README: all listed values are machine-learned estimates of what the stated method would give and should not be cited as calculations or measurements. Some random noise has been added.

For an interstitial Mn atom adjacent to a missing B atom in zinc-blende boron arsenide, ML-estimated HSE06 gives the binding energy E_b for neutral pair from neutral constituents (> 0 is attractive) as 3.5 eV.
For the neutral binding energy (referenced to the two isolated neutral defects, positive if pairing is favoured) for Cu occupying one Mo site next to the Sr-on-Mo substitution in MoSe2 monolayer, the ML-estimated HSE06 value is about 1.12 eV.
Checked the ML-estimated r2SCAN segregation energy (final minus initial energy as the dopant leaves the semiconductor interior for the best interface site) for Al at a site normally held by Ge at the buried interface of Ir2Si-covered Ge (111) (remark: an idealized interface) and got -1.4 eV.
The ML-estimated HSE06 binding energy (neutral defects, positive means attraction) for the Cu_Ge–Alᵢ pair in zinc-blende Si₀.₅Ge₀.₅ (No. 216, ordered arrangement of the alloy atoms) is about 3.06 eV.
For an interstitial Hf atom sitting between the Rh2Si film and the Si (110) surface (remark: an idealized interface), the ML-estimated r2SCAN segregation energy (final minus initial energy as the dopant leaves the semiconductor interior for the best interface site) is about -2.76 eV.
For the Bi(O)–F(i) pair in alpha-aluminum oxide (R-3c, No. 167), the binding energy of the complex for neutral pair from neutral constituents (positive means attraction) at the ML-estimated HSE06 level of theory is 2.0 eV.
According to ML-estimated HSE06, the neutral-interstitial binding energy for interstitial Fe added to a vacant site bordered by one Zn in substitutional positions in Si (silicon) equals 2.91 eV.
With exchange and correlation described by ML-estimated r2SCAN+rVV10, the interfacial work of separation (both surfaces relaxed, impurity retained by the one that binds it more strongly) for Be (0001) deposited over an amount of B equivalent to 1/4 ML on YB2 (10-11) (aluminium diboride structure) (remark: this method has passed no lab check, and failed one on pairs that react) is 2.3 J m-2.
Modelling C substituting for Si at the junction of PdGa (relaxed from COD 8103055) and Si (111) (remark: an idealized interface) with ML-estimated r2SCAN, one finds that the energy of segregation (dopant at the optimal interface site minus dopant in the semiconductor) is about 0.07 eV.
For an interstitial Nb atom at the plane of contact between Li and Si (111) (remark: an idealized interface), the dopant segregation energy expected from ML-estimated r2SCAN is -0.53 eV.
The short answer is that the ML-estimated r2SCAN+rVV10 relaxed separation energy per unit area for W (110)/Nb2C (0001) (anti-CdI2 structure) with O at a dose of 1.1e15 cm^-2 between film and substrate (remark: this method has passed no lab check, and failed one on pairs that react) is about 1.9 J m-2.
This section concerns CuZn (110) on La2O3 (0001) (A-type sesquioxide structure) with a sheet density of 1.1e15 C atoms per cm² where the two meet (remark: this method failed a lab check: a work of adhesion's change between two substrates), whose work of separation in ML-estimated r2SCAN+rVV10 is about 0.7 J m-2.
ML-estimated HSE06 | a vacancy–Mo defect pair (V_Ti–Mo_Ti) in rutile (TiO2) | binding energy (positive if they attract) (between neutral defects) | 2.7 eV
Evaluating the binding energy (positive if they attract) (between neutral defects) for the C<sub>i</sub>–Pd<sub>Ge</sub> pair in Ge with ML-estimated HSE06 gives 1.27 eV.
This section concerns Si on O's site next to interstitial H in alpha-quartz GeO2 (P3121), whose association energy (neutral pair from neutral constituents, positive means attraction) in ML-estimated HSE06 is about 2.7 eV.
The ML-estimated HSE06 prediction for the binding energy (energy released when two neutral defects form a neutral pair) of an extra O atom on the monolayer paired with a single Li adatom at nearest-neighbour distance in MoS2 monolayer is about 1.89 eV.
What does ML-estimated HSE06 give for the binding energy (positive if bound) for neutral pair from neutral constituents of P on Si's site next to interstitial Pd in zinc-blende SiGe (F-43m, an ordered alloy)? about 0.2 eV.
